Learned estimates of DFT results for known or invented materials (not simulated directly)

compound, space group, case, method, remark, result
monoclinic Cd2Si2AsP3, C2, Y(Cd) defect, ML-HSE06, further charges may be stable, (+/0) charge transition level above the VBM 1.82 eV
La5BiTe5, C2/m, -, ML-r²SCAN+rVV10, -, plasma frequency ωp 2.97 eV
tetragonal ScCuIn2(114), I4/mmm, -, ML-r²SCAN+rVV10, -, surface formation energy 1.28 J/m2
Zn2IrRh3, Pm-3m, -, ML-r2SCAN, -, estimated energy band gap 0.00 eV
K3P(10-10) covered by Bi2Se3(0001), -, -, ML-r²SCAN+rVV10, this method failed a lab check, work of separation 0.52 J/m2
tetragonal Ca2SiPd4Ge3, P-4m2, -, ML-r2SCAN, -, formation energy -0.72 eV per atom
Ca2LaZn, P4mm, -, ML-r2SCAN, -, estimated energy band gap 0.00 eV
CaMg2N2(0001) covered by MgSiN2(100), -, -, ML-r²SCAN+rVV10, this method failed a lab check, work of separation 2.13 J/m2
tin in copper at 400 K, -, -, ML-r2SCAN, -, free energy of grain boundary segregation -0.63 eV
rhombohedral LiSbTe2(4-1-32), R-3, from the bulk band edges, ML-HSE06, -, IP 5.13 eV
tetragonal Co3Al2(103), I4/mmm, -, ML-r2SCAN, -, WF 4.51 eV
Th2MoO5, I4/m, -, ML-r2SCAN, -, average electron effective mass 1.82 mₑ
tetragonal Ba24ThZr2TiO32, P4/mmm, -, ML-r²SCANh, -, formation energy -3.01 eV per atom
trigonal YHoWO6, P-31c, -, ML-r2SCAN, -, average electron effective mass 2.25 mₑ
S2VAl, P63/mmc, (11-23) surface, ML-r2SCAN, -, surface formation energy 0.83 J/m2
orthorhombic KNaLiVTe4, Pna2_1, -, ML-r²SCAN+rVV10, -, formation energy -0.83 eV per atom